According to ML-r²SCAN+rVV10, bilayer TaSe2Cl2 (remark: this method failed a lab check) has a work of separation of 0.234 J/m².

At the ML-r²SCAN level, Er2RhGa (P4/mmm) shows a resistivity at 300 K of 22.8 μΩ cm.

According to ML-r²SCAN+rVV10 with HSE06 band edges, a Ni3P(110) [I-4]/BeO(11-20) [P63mc] stack (remark: this method failed a lab check) has an electron barrier of 5.18 eV.

At the ML-HSE level, H_i in Au2O3 (Fdd2) (remark: further charges may be stable) shows a transition level above valence band (+1/0) of 1.89 eV.

According to ML-r²SCAN with hybrid band edges, an a-LaLuO3/4H-SiC stack (remark: a learned potential made the glass; this method failed a lab check) has an electron barrier of 0.08 eV.

According to ML-r²SCAN+rVV10, Cs2K6Li2CdAs5 (Imma) (remark: without LO-TO splitting) has a top optical phonon of 362 cm⁻¹.

According to ML-r²SCAN, the RaSc2Os (001) surface (P4/nmm) has a surface energy of 0.18 J/m².

At the ML model of the study of a defect (r²SCAN+rVV10, against HSE06's band edges) level, Si_O in PtO2 (P-3m1) (remark: further charges may be stable) shows a defect's formation energy in mid-gap, under the growth that favours it of 8.18 eV.

According to ML-r²SCANh, Nd2Sn2O7 (Fd-3m) has a static permittivity of 16.0.

According to ML-r²SCAN with HSE06 band edges, C_P in IrP2 (P21/c) (optimal growth conditions for forming the defect) (remark: further charges may be stable) has a formation energy with Fermi level in mid gap of 2.51 eV.

At the ML-r²SCAN level, CuTc on amorphous HfSiO4 (remark: a learned potential made the glass) shows a unrelaxed work of separation of 0.88 J/m².

At the ML-r²SCAN+rVV10 level, Li3HoCl6 (P21/c) shows a hole mass of 2.75 m_e.